Estimates from a network trained on simulations for possibly hypothetical materials (not simulated directly):

Si₂Ag₆IrSe₃O₆ in No. 44 was studied in ML-r2SCAN+rVV10, where its estimated energy band gap equals 0.00 eV.

amorphous Be2Y2O5 on Si was studied in ML-r2SCAN with hybrid band edges (remark: a learned potential made the glass; this method failed a lab check), where its conduction band offset (CBO, barrier for electrons) equals 2.15 eV.